{"formula": "BaGe₂As₂", "sg": "No. 105", "case": "vanadium-on-As substitution", "xc": "ML-HSE06", "remark": "further charges may be stable", "transition level above valence band (0/-1) [eV]": 0.35}
{"formula": "amorphous Si₀.₆₇₂C₀.₃₂₈:H (42 at.% H, 2.307 g/cm3)", "xc": "ML-r2SCAN+rVV10", "remark": "a learned potential made the glass", "Young's modulus [GPa]": 122}
{"formula": "La₆Nb₂Zn₆SbPt₂", "sg": "No. 191", "xc": "ML-r2SCAN", "plasma frequency [eV]": 2.36}
{"formula": "LiBe2AlS4", "sg": "P21/c", "xc": "ML-r2SCAN+rVV10", "estimated band gap [eV]": 4.04}
{"formula": "ZrZnCdS4", "sg": "P4", "xc": "ML-r2SCANh", "electronic permittivity": 6.70}
{"formula": "Cs₂BeV₂Ge₄O₁₃", "sg": "No. 2", "xc": "ML-r2SCAN", "electronic permittivity by r2SCAN": 3.20}
{"formula": "amorphous Sb27As28Se19S26", "xc": "ML-r2SCAN+D3", "remark": "a learned potential made the glass", "formation energy [eV/atom]": -0.08}
{"formula": "Lu3Ta4Ti4AlO24", "sg": "P3", "xc": "ML-r2SCAN", "mean lattice thermal conductivity with one isotope of each element at 300 K by the Boltzmann equation in r2SCAN [W/(m K)]": 2.56}
{"formula": "Bi₆SeO₁₂", "sg": "No. 148", "xc": "ML-r2SCAN", "mean lattice thermal conductivity with one isotope of each element at 300 K by the Boltzmann equation in r2SCAN [W/(m K)]": 1.75}
{"formula": "amorphous Si–Sb–S (57 at.% Si, 12 at.% Sb and 31 at.% S)", "xc": "an ML model of a learned potential", "density [g/cm³]": 3.07}
{"formula": "NbCeSe3", "sg": "Pnma", "case": "(010) surface", "xc": "ML-r2SCAN", "surface energy [J/m2]": 0.60}
{"formula": "Si(111)–Mo₂N interface", "xc": "ML-r2SCAN", "interface energy [J/m²]": 0.88}